Estimated by a model fitted to DFT

crystal; space group; case; method; remark; acceptor level (0/-) below E_c [eV]
MgO; Fm-3m, cubic; oxygen-site carbon next to magnesium-site sodium (C_O–Na_Mg); ML-predicted HSE06; shallow levels aren't counted; 3.56